Source of all values: a machine-learned model estimating the named method's output, not calculations or measurements. Some random noise has been added.

With exchange and correlation described by ML-predicted r2SCAN, the relaxed work of adhesion for rock salt-type LiF(110) covered first with B at a dose of 2.7e14 cm^-2 and then with Cu(111) (remark: not checked against measurements) is about 0.84 J/m2.
In this work, the relaxed film-substrate work of separation for ZrO2(210) (polar orthorhombic hafnia structure) coated with Hf(0001), with a sheet density of 3.4e14 Cl atoms per cm² at the boundary (remark: this method failed a lab check: a work of adhesion's change between two substrates) at the ML-predicted r2SCAN+rVV10 level is about 1.2 J/m2.
Question: For Sr(001)/YSi(010) (CrB structure) with B at a coverage of 2.38 ML between film and substrate (remark: not checked against measurements), what is the interfacial work of separation (both surfaces relaxed, impurity retained by the one that binds it more strongly) in ML-predicted r2SCAN? Answer: 1.7 J/m2.
ML-predicted r2SCAN puts the relaxed separation work (lower of the values for leaving the impurity on the film or on the substrate) for Fe2P-type Pd2Si(11-21) covered first with B at 8.5 atoms per nm² and then with Cr(110) (remark: not checked against measurements) at about 3.0 J/m2.
Question: For Ag(001) on TiN(110) (rock salt structure) with B impurities at 2.6e14 cm⁻² trapped beneath the film (remark: not checked against measurements), what is the relaxed work of separation in ML-predicted r2SCAN? Answer: 1.73 J/m².
At the ML-predicted r2SCAN level, the work of separation (relaxed, with the impurity staying on whichever surface gives the lower energy) for the interface between Pt(111) and B-ended rhenium diboride-type ReB2(0001) containing O at a coverage of 0.29 ML (remark: not checked against measurements) is 1.2 J/m².
Using ML-predicted r2SCAN+rVV10, we find that the relaxed work of adhesion for the Tl(0001)-on-lithium metasilicate-type Li2SiO3(100) interface carrying Mg at a dose of 2.0e14 cm^-2 (remark: this method failed a lab check: a work of adhesion's change between two substrates) is about 0.6 J/m².
The ML-predicted r2SCAN+rVV10 work of separation after relaxation for the interface between Ru(0001) and C-ended tungsten carbide-type WC(0001) containing B at a dose of 6.8e14 cm^-2 (remark: this method has passed no lab check, and failed one on pairs that react) is 3.24 J/m2.
Evaluating the impurity-modified work of separation for the interface between Al(001) and orthorhombic perovskite-type LaScO3(100) containing Cl at a coverage of 0.50 ML (remark: this method failed a lab check: a work of adhesion's change between two substrates) with ML-predicted r2SCAN+rVV10 gives 1.46 J/m2.
Here the relaxed separation energy per unit area for the NiAl(110)/TiB(101) (FeB structure) interface after the addition of a sheet density of 2.9e14 Zr atoms per cm² (remark: not checked against measurements) is given by ML-predicted r2SCAN as 2.42 J/m².
